* non-crystalline Si₀.₈₉La₀.₁₁O₁.₄₃₉N₀.₃₃₇: ML-r²SCAN (remark: a learned potential made the glass) predicted Eg (with band tails) 3.56 eV
* hafnium diselenide monolayer/indium(001) interface: ML-r2SCAN+rVV10 work of adhesion W_adh for rigid separation 0.43 J/m^2
* InSiTe₃(0001) (P3̄1m)/RbHgF₃(100) (Pm3̄m) junction: ML-r2SCAN+rVV10 with HSE06 band edges valence-band edge of the film above that of the substrate 0.47 eV
* TiAl3 [P63/mmc]: ML-r²SCAN intrinsic resistivity at 300 K 14.6 micro-ohm cm